# Learned estimates of DFT results for materials that may not exist (not simulated directly)

At the ML-DFT-r2SCAN level, ThSO<sub>7</sub>Te (space group P2<sub>1</sub>/c) shows a hole mass of 6.1 m_e. At the ML-r2SCAN+rVV10 level, C16H12ClFN2 (space group P-1) shows a hole mass of 8.8 m_e. According to ML-r2SCAN+rVV10, Bi<sub>2</sub>TeSe<sub>2</sub> (space group C2/m) has a hole mass of 0.54 m_e. According to ML-DFT-r2SCAN, K<sub>4</sub>Zr(P<sub>3</sub>O<sub>9</sub>)<sub>2</sub>Cl·3H<sub>2</sub>O (space group P6<sub>3</sub>/m) has a hole mass of 16.4 m_e. According to ML-DFT-r2SCAN, K3La(BO3)2 (space group P3c1) has a hole mass of 2.87 m_e. According to ML-r2SCAN+rVV10, C24H40F6 (space group P-1) has a hole mass of 11.1 m_e. According to ML-DFT-r2SCAN, RuGe<sub>64</sub> (space group R-3m) has a hole mass of 0.33 m_e. According to ML-DFT-r2SCAN, HgZnCs<sub>4</sub>Te<sub>4</sub> (space group Imma) has a hole mass of 1.93 m_e. At the ML-r2SCAN+rVV10 level, BiNaSeS (space group R3m) shows a hole mass of 1.14 m_e. At the ML-DFT-r2SCAN level, SrRaF<sub>4</sub> (space group Amm2) shows a hole mass of 4.9 m_e. At the ML-r2SCAN+rVV10 level, Mg<sub>2</sub>BrCl<sub>3</sub> (space group R-3m) shows a hole mass of 2.29 m_e. At the ML-DFT-r2SCAN level, ScAgS2 (space group P41212) shows a hole mass of 0.81 m_e. According to ML-DFT-r2SCAN, lithium trifluoroberyllate (space group C2/c) has a hole mass of 11.3 m_e. According to ML-r2SCAN+rVV10, AlCd3F7 (space group P21/c) has a hole mass of 2.57 m_e. At the ML-DFT-r2SCAN level, PdAgNaF<sub>4</sub> (space group Cmce) shows a hole mass of 2.88 m_e. According to ML-r2SCAN+rVV10, SnNi<sub>2</sub>Br<sub>6</sub> (space group P-31c) has a hole mass of 1.51 m_e. According to ML-DFT-r2SCAN, NpNa<sub>5</sub>O<sub>5</sub> (space group C2/m) has a hole mass of 20.1 m_e. At the ML-DFT-r2SCAN level, IrCsF<sub>6</sub> (space group R-3) shows a hole mass of 36 m_e. At the ML-DFT-r2SCAN level, Mn2IrS4 (space group P21) shows a hole mass of 2.50 m_e. According to ML-r2SCAN+rVV10, MnCaSrTe<sub>3</sub> (space group Cmcm) has a hole mass of 1.76 m_e. According to ML-r2SCAN+rVV10, C<sub>14</sub>H<sub>10</sub>O<sub>6</sub>Se (space group P2<sub>1</sub>/m) has a hole mass of 5.0 m_e. At the ML-r2SCAN+rVV10 level, NaC<sub>3</sub>K<sub>2</sub>O<sub>3</sub>N<sub>3</sub>·K<sub>2</sub>O (space group P-1) shows a hole mass of 14.3 m_e. According to ML-r2SCAN+rVV10, C<sub>14</sub>Br<sub>8</sub>CuN<sub>6</sub>O<sub>2</sub> (space group P-1) has a hole mass of 8.4 m_e. At the ML-DFT-r2SCAN level, Al2In9GaO18 (space group C222) shows a hole mass of 4.5 m_e.